Surrogate-model predictions

The chlorine–hydrogen complex (Cl_N–H_i) in hexagonal BN was studied in surrogate DFT-HSE06 (remark: shallow levels aren't counted), where its (+1/-1) charge transition level above the VBM equals 5.21 eV.
Within surrogate DFT-HSE06, the potassium–nickel complex (K_Si–Ni_i) in diamond cubic Si (No. 227) is found to have a pair binding energy (positive means attraction) for K_Si′ + Ni_i^× ⇌ (K_Si–Ni_i)′ of 0.9 eV.
Y on Zr's site next to a vacancy of Zr in HfZrO4 (Pc) (an ordered alloy) was studied in ML-predicted DFT-HSE06, where its pair binding energy (positive means attraction) for neutral pair from neutral constituents equals 0.87 eV.
Within ML-estimated DFT-HSE06, the selenium–beryllium complex (Se_N–Be_i) in wurtzite GaN (No. 186) is found to have a pair binding energy (positive means attraction) for Se_N^• + Be_i^•• + 2 e⁻ ⇌ (Se_N–Be_i)^• of -0.3 eV.
The potassium–potassium complex (K_i–K_i) in m-HfO2 was studied in ML-predicted DFT-HSE06, where its pair binding energy (positive means attraction) for Fermi energy at mid-gap equals -0.12 eV.
The tellurium–titanium complex (Te_O–Ti_Mg) in B1 MgO was studied in estimated DFT-HSE06, where its pair binding energy (positive means attraction) for Te_O^× + Ti_Mg^•• ⇌ (Te_O–Ti_Mg)^•• equals 0.8 eV.
Within surrogate DFT-HSE06, an interstitial sodium atom neighboring an interstitial vanadium atom in C-type Y2O3 is found to have a pair binding energy (positive means attraction) for Na_i^• + vanadium_i′ ⇌ (Na_i–vanadium_i)^× of 0.61 eV.
Within ML-estimated DFT-HSE06, the manganese–strontium complex (Mn_Al–Sr_Al) in wurtzite AlN is found to have a pair binding energy (positive means attraction) for Mn_Al^• + Sr_Al^• ⇌ (Mn_Al–Sr_Al)^•• of 0.53 eV.